crystal & symmetry & case & method & result \\
\hline
O$_5$RuSr & Cc & for T = 300 K & ML-r2SCAN meta-GGA & κ$_{lat}$ without phonon-isotope scattering 1.36 W m⁻¹ K⁻¹ \\
Al$_2$O$_{13}$Ru$_2$Sb$_2$Zr & P$\bar{1}$ & for T = 300 K & ML-r2SCAN meta-GGA & κ$_{lat}$ without phonon-isotope scattering 15.8 W m⁻¹ K⁻¹ \\
Mg$_2$O$_4$Si & I$\bar{4}$ & temperature: 300 & ML-r2SCAN meta-GGA & Tr(κ$_L$)/3 of the isotopically pure material at 300 K (BTE, r2SCAN functional) 11.9 W m⁻¹ K⁻¹ \\
AsGe$_2$Mg$_2$P$_3$ & C2 & - & ML-r2SCAN meta-GGA & Tr(κ$_L$)/3 of the isotopically pure material at 300 K (BTE, r2SCAN functional) 17.9 W m⁻¹ K⁻¹ \\
Dy2Y2Se3O3 & Cmc21 & - & ML-r²SCAN+rVV10 & Tr(κ$_L$)/3 of the isotopically pure material at 300 K (BTE, r2SCAN functional) 4.2 W m⁻¹ K⁻¹ \\
AuH$_6$Rb$_3$ & I4/mmm & temperature: 300 & ML-r2SCAN meta-GGA & Tr(κ$_L$)/3 of the isotopically pure material at 300 K (BTE, r2SCAN functional) 1.18 W m⁻¹ K⁻¹ \\
Mg8Zn3PtS12 & Pm & at 300 K & ML-r2SCAN meta-GGA & κ$_{lat}$ without phonon-isotope scattering 5.0 W m⁻¹ K⁻¹ \\
HgSSe$_4$Zn$_4$ & P$\bar{3}$m1 & temperature: 300 & ML-r2SCAN meta-GGA & Tr(κ$_L$)/3 of the isotopically pure material at 300 K (BTE, r2SCAN functional) 2.96 W m⁻¹ K⁻¹ \\
Ca$_2$CoIrO$_6$ & P2$_1$/c & for T = 300 K & ML-r²SCAN+U & κ$_{lat}$ without phonon-isotope scattering 5.1 W m⁻¹ K⁻¹ \\
Cu$_3$Te$_4$V & P$\bar{4}$3m & for T = 300 K & ML-r²SCAN+rVV10 & κ$_{lat}$ without phonon-isotope scattering 7.0 W m⁻¹ K⁻¹ \\
BaLa2CrCu3Ni9O17 & P1 & at 300 K & ML-r²SCAN+U & κ$_{lat}$ without phonon-isotope scattering 2.81 W m⁻¹ K⁻¹ \\
Mg$_3$SeTe$_2$ & Cc & for T = 300 K & ML-r2SCAN meta-GGA & κ$_{lat}$ without phonon-isotope scattering 9.1 W m⁻¹ K⁻¹ \\